Q: What does ML-DFT-r2SCAN give for RbMoO3 (Pm-3m)?
A: The shear modulus μ is 134 GPa.

Task: estimate the ML-DFT-r2SCAN result for Ca2Fe15Bi2Pd23 (R-3m).
Answer: shear modulus μ 43.7 GPa

Q: What does ML-r2SCAN+rVV10 give for Ta5Sb7O30 (#3)?
A: The shear modulus μ is 90 GPa.

Task: estimate the ML-DFT-r2SCAN result for Y2RhPtSi4 (Amm2).
Answer: shear modulus μ 52 GPa

Q: What does ML-DFT-r2SCAN give for Al8Co8IrPd3 (#51)?
A: The shear modulus μ is 97 GPa.

Task: estimate the ML-DFT-r2SCAN result for CrMn3C4 (#65).
Answer: shear modulus μ 174 GPa

Task: estimate the ML-r2SCAN+rVV10 result for SrMgMo6Te8 (#1).
Answer: shear modulus μ 24.6 GPa

Q: What does ML-DFT-r2SCAN give for C7H7ClO4 (P-1)?
A: The shear modulus μ is 5.9 GPa.

Task: estimate the ML-DFT-r2SCAN result for Si13Nb2WC9N7 (#123).
Answer: shear modulus μ 186 GPa

Task: estimate the ML-DFT-r2SCAN result for Rb2WO3(TeO3) (#215).
Answer: shear modulus μ 18.3 GPa

Task: estimate the ML-DFT-r2SCAN result for BaPdInGa2 (#119).
Answer: shear modulus μ 23.8 GPa

Q: What does ML-DFT-r2SCAN give for SrAs2O6 (#146)?
A: The shear modulus μ is 52 GPa.